Estimated by a model fitted to DFT

Fm-3m PaAs(100) on Pm-3m CuAu3(111) by estimated r2SCAN+rVV10 → interfacial work of separation 2.04 J m-2
Pm-3m ErMg(110) on Fd-3m YPt2(111) by estimated r2SCAN+rVV10 → interfacial work of separation 3.43 J m-2
hexagonal TaSi$_2$(0001)/trigonal SiO$_2$(01-11) stack by estimated r2SCAN+rVV10 (remark: this method failed a lab check: work of separation) → interfacial work of separation 1.96 J m-2
P-3m1 PdTe2(0001) on P-3m1 TiSe2(0001) by estimated r2SCAN+rVV10 → interfacial work of separation 0.35 J m-2
B-type pentoxide-structured Ta$_2$O$_5$(111)/Ba(110) interface by estimated r2SCAN+rVV10 (remark: this method failed a lab check: a work of adhesion's change between two substrates) → interfacial work of separation 1.55 J m-2
hexagonal Na$_3$P(10-10)/tetragonal CuBS$_2$(103) stack by estimated r2SCAN+rVV10 → interfacial work of separation 1.02 J m-2
cubic TaC(100)/cubic ErSb(100) stack by estimated r2SCAN+rVV10 → interfacial work of separation 1.3 J m-2
hexagonal Ti$_5$Si$_3$(0001)/tetragonal Y$_2$BiO$_2$(001) stack by estimated r2SCAN+rVV10 → interfacial work of separation 2.59 J m-2
cubic SrF$_2$(111)/trigonal BaMg$_2$Bi$_2$(0001) stack by estimated r2SCAN+rVV10 → interfacial work of separation 0.63 J m-2
orthorhombic BaGeO$_3$(001)/tetragonal MnO$_2$(100) stack by estimated r2SCAN+rVV10 → interfacial work of separation 1.09 J m-2
rhombohedral Ba$_3$P$_2$O$_8$(01-15)/tetragonal BaO$_2$(110) stack by estimated r2SCAN+rVV10 → interfacial work of separation 0.73 J m-2
Pnma LaAsTe(001) on P63/mmc LaSeF(10-10) by estimated r2SCAN+rVV10 → interfacial work of separation 0.67 J m-2
Cmcm Pd3Te2(010) on Cmce Ga(001) by estimated r2SCAN+rVV10 → interfacial work of separation 1.89 J m-2
cubic Fe(110)/hexagonal Pt$_2$B(10-10) stack by estimated r2SCAN+rVV10 → interfacial work of separation 4.41 J m-2
tetragonal ZrO$_2$(100)/cubic Ca$_2$Ta$_2$O$_7$(110) stack by estimated r2SCAN+rVV10 → interfacial work of separation 1.74 J m-2
tetragonal TiAl(101)/monoclinic LaTaO$_4$(001) stack by estimated r2SCAN+rVV10 (remark: this method failed a lab check: work of separation) → interfacial work of separation 1.27 J m-2
P-421c Pd4S(001) on I4/mmm In(110) by estimated r2SCAN+rVV10 → interfacial work of separation 3.25 J m-2
tetragonal Ti$_2$N(111)/tetragonal In(001) stack by estimated r2SCAN+rVV10 → interfacial work of separation 2.38 J m-2
tetragonal CoSn$_2$(110)/cubic YB$_{12}$(111) stack by estimated r2SCAN+rVV10 → interfacial work of separation 2.9 J m-2
cubic YbHg(100)/hexagonal CdS(10-10) stack by estimated r2SCAN+rVV10 (remark: this method failed a lab check: work of separation) → interfacial work of separation 1.61 J m-2
WC-ended ζ-Fe2N-structured W$_2$C(110)/Ru(0001) interface by estimated r2SCAN+rVV10 (remark: this method has passed no lab check, and failed one on pairs that react) → interfacial work of separation 4.85 J m-2
Fm-3m NiSi2(111) on F-43m BAs(110) by estimated r2SCAN+rVV10 (remark: this method failed a lab check: work of separation) → interfacial work of separation 1.72 J m-2
rock salt-structured HfN(001)/Ca(111) interface by estimated r2SCAN+rVV10 (remark: this method has passed no lab check, and failed one on pairs that react) → interfacial work of separation 1.45 J m-2
tetragonal MoSi$_2$(101)/cubic Fe(110) stack by estimated r2SCAN+rVV10 → interfacial work of separation 4.18 J m-2
cubic TiRu(110)/cubic Au(110) stack by estimated r2SCAN+rVV10 → interfacial work of separation 3.37 J m-2
cubic PrB$_6$(111)/cubic SrS(100) stack by estimated r2SCAN+rVV10 (remark: this method failed a lab check: work of separation) → interfacial work of separation 0.53 J m-2
monoclinic Ni$_3$Sn$_4$(100)/rhombohedral RbTbS$_2$(0001) stack by estimated r2SCAN+rVV10 (remark: this method failed a lab check: work of separation) → interfacial work of separation 0.41 J m-2
W5Si3-structured Mo$_5$Si$_3$(101)/Bi(0001) interface by estimated r2SCAN+rVV10 (remark: this method has passed no lab check, and failed one on pairs that react) → interfacial work of separation 1.75 J m-2
rhombohedral Ni$_3$S$_2$(01-12)/tetragonal Zr$_5$Te$_4$(100) stack by estimated r2SCAN+rVV10 → interfacial work of separation 1.92 J m-2
rhombohedral KLuS$_2$(10-11)/monoclinic As$_2$Te$_3$(001) stack by estimated r2SCAN+rVV10 → interfacial work of separation 0.45 J m-2
cubic Rh(111)/orthorhombic KCuO$_2$(010) stack by estimated r2SCAN+rVV10 (remark: this method failed a lab check: work of separation) → interfacial work of separation 0.38 J m-2
tetragonal CoPt(001)/cubic AlSb(110) stack by estimated r2SCAN+rVV10 (remark: this method failed a lab check: work of separation) → interfacial work of separation 2.63 J m-2